ML-HSE06 + spin-orbit coupling predicts that a GaP1−xSbx (x = 0.5)/InxAl1−xP (x = 0.375) heterostructure, pseudomorphic on GaAs(110) has a predicted E_g(In0.375Al0.625P) of 2.21 eV.
ML-HSE06 + spin-orbit coupling predicts that an InAs1−xPx (x = 0.625)/GaAs1−xPx (x = 0.1875) heterostructure, pseudomorphic on GaAs(001) has a predicted E_g(GaAs0.8125P0.1875) of 1.45 eV.
ML-HSE06 + spin-orbit coupling gives a Ge/GaAs1−xPx (x = 0.0625) heterostructure, pseudomorphic on Ge(001) a predicted E_g(GaAs0.9375P0.0625) of 1.23 eV.
ML-HSE06 + spin-orbit coupling gives Cd0.25Zn0.75O/Al0.0625Ga0.9375N on AlN(0001) a predicted E_g(Al0.0625Ga0.9375N) of 3.04 eV.
ML-HSE06 + spin-orbit coupling gives a MgxZn1−xO (x = 0.25)/MgxZn1−xO (x = 0.125) heterostructure, pseudomorphic on Cd0.25Zn0.75O(10−10) a predicted E_g(Mg0.125Zn0.875O) of 2.61 eV.
ML-HSE06 + spin-orbit coupling gives ZnSe/ZnS0.75Se0.25 on ZnS0.9375Se0.0625(001) a predicted E_g(ZnS0.75Se0.25) of 3.01 eV.
ML-HSE06 + spin-orbit coupling gives an In0.4375Al0.3125Ga0.25P/GaAs1−xPx (x = 0.125) heterostructure, pseudomorphic on InP(001) a predicted E_g(GaAs0.875P0.125) of 0.69 eV.
ML-HSE06 + spin-orbit coupling gives a HgxZn1−xTe (x = 0.6875)/ZnTe heterostructure, pseudomorphic on CdTe(001) a predicted E_g(ZnTe) of 1.20 eV.
ML-HSE06 + spin-orbit coupling gives GaAs0.9375P0.0625/AlAs on GaAs(110) a predicted E_g(AlAs) of 1.97 eV.
ML-HSE06 + spin-orbit coupling predicts that In0.9375Ga0.0625P/In0.5Al0.5As on InAs0.9375Sb0.0625(001) has a predicted E_g(In0.5Al0.5As) of 0.94 eV.
ML-HSE06 + spin-orbit coupling predicts that a ZnxCd1−xSe (x = 0.4375)/InxAl1−xAs (x = 0.3125) heterostructure, pseudomorphic on InP(001) has a predicted E_g(In0.3125Al0.6875As) of 1.76 eV.
ML-HSE06 + spin-orbit coupling gives a Si1−xGex (x = 0.875)/ZnxCd1−xS (x = 0.4375) heterostructure, pseudomorphic on Ge(110) a predicted E_g(Zn0.4375Cd0.5625S) of 2.48 eV.
ML-HSE06 + spin-orbit coupling predicts that In0.75Ga0.25As0.8125Sb0.1875/GaAs on GaSb(001) has a predicted E_g(GaAs) of 0.265 eV.
ML-HSE06 + spin-orbit coupling predicts that an In0.25Ga0.75As0.125P0.875/AlP heterostructure, pseudomorphic on In0.5Al0.5As(001) has a predicted E_g(AlP) of 1.35 eV.
ML-HSE06 + spin-orbit coupling predicts that an InxAl1−xAs (x = 0.875)/GaAs1−xPx (x = 0.75) heterostructure, pseudomorphic on InSb(001) has a predicted E_g(GaAs0.25P0.75) of 0.093 eV.
ML-HSE06 + spin-orbit coupling gives a GaAs1−xSbx (x = 0.4375)/AlP1−xSbx (x = 0.3125) heterostructure, pseudomorphic on GaAs(001) a predicted E_g(AlP0.6875Sb0.3125) of 1.38 eV.
ML-HSE06 + spin-orbit coupling predicts that an In0.5Ga0.5As0.3125P0.6875/AlxGa1−xP (x = 0.5625) heterostructure, pseudomorphic on GaP(001) has a predicted E_g(Al0.5625Ga0.4375P) of 2.21 eV.
ML-HSE06 + spin-orbit coupling gives a MgS1−xTex (x = 0.5)/GaAs heterostructure, pseudomorphic on GaSb(110) a predicted E_g(GaAs) of 0.240 eV.
ML-HSE06 + spin-orbit coupling predicts that GaAs0.375Sb0.625/GaAs0.875Sb0.125 on InAs(110) has a predicted E_g(GaAs0.875Sb0.125) of 0.213 eV.
ML-HSE06 + spin-orbit coupling predicts that an AlxGa1−xSb (x = 0.3125)/CdS1−xSex (x = 0.3125) heterostructure, pseudomorphic on InAs(001) has a predicted E_g(CdS0.6875Se0.3125) of 1.66 eV.
ML-HSE06 + spin-orbit coupling predicts that an In0.4375Ga0.5625As0.6875Sb0.3125/In0.875Ga0.125As0.8125Sb0.1875 heterostructure, pseudomorphic on InAs(001) has a predicted E_g(In0.875Ga0.125As0.8125Sb0.1875) of 0.135 eV.
ML-HSE06 + spin-orbit coupling predicts that an InAs/In0.3125Al0.6875As0.125P0.875 heterostructure, pseudomorphic on GaAs(110) has a predicted E_g(In0.3125Al0.6875As0.125P0.875) of 2.14 eV.
ML-HSE06 + spin-orbit coupling gives a GaAs1−xSbx (x = 0.625)/InxGa1−xP (x = 0.9375) heterostructure, pseudomorphic on InP(001) a predicted E_g(In0.9375Ga0.0625P) of 1.36 eV.
ML-HSE06 + spin-orbit coupling gives an AlxGa1−xAs (x = 0.125)/GaAs heterostructure, pseudomorphic on In0.125Al0.875As(001) a predicted E_g(GaAs) of 1.14 eV.
ML-HSE06 + spin-orbit coupling gives an AlxGa1−xAs (x = 0.5625)/AlAs heterostructure, pseudomorphic on Al0.75Ga0.25As(001) a predicted E_g(AlAs) of 1.98 eV.
ML-HSE06 + spin-orbit coupling gives Al0.0625Ga0.9375Sb/Cd0.6875Mg0.3125S0.625Se0.375 on InAs(001) a predicted E_g(Cd0.6875Mg0.3125S0.625Se0.375) of 2.12 eV.
ML-HSE06 + spin-orbit coupling gives an In0.125Ga0.875As0.875P0.125/AlAs heterostructure, pseudomorphic on GaP(001) a predicted E_g(AlAs) of 1.57 eV.
ML-HSE06 + spin-orbit coupling predicts that an InxGa1−xAs (x = 0.5)/AlAs0.6875P0.0625Sb0.25 heterostructure, pseudomorphic on InP(001) has a predicted E_g(AlAs0.6875P0.0625Sb0.25) of 1.48 eV.
ML-HSE06 + spin-orbit coupling predicts that an In0.625Al0.375As0.5625Sb0.4375/In0.25Al0.75As0.6875Sb0.3125 heterostructure, pseudomorphic on GaSb(110) has a predicted E_g(In0.25Al0.75As0.6875Sb0.3125) of 1.07 eV.
ML-HSE06 + spin-orbit coupling gives a GaAs1−xPx (x = 0.625)/AlAs1−xPx (x = 0.4375) heterostructure, pseudomorphic on Al0.1875Ga0.8125P(001) a predicted E_g(AlAs0.5625P0.4375) of 1.80 eV.
ML-HSE06 + spin-orbit coupling predicts that Al0.4375Ga0.5625N/In0.25Ga0.75N on GaN(0001) has a predicted E_g(In0.25Ga0.75N) of 2.26 eV.
ML-HSE06 + spin-orbit coupling predicts that Al0.4375Ga0.5625As/Si on Si(110) has a predicted E_g(Si) of 1.20 eV.